These calculated values have been blurred a little, so none is exact

We ran approximate HSE06 on the complex formed by a fluorine atom occupying an oxygen lattice site and a carbon atom occupying an oxygen lattice site in monoclinic HfO$_{2}$ and found that its (4+/2+) transition level above the valence band is 2.91 eV.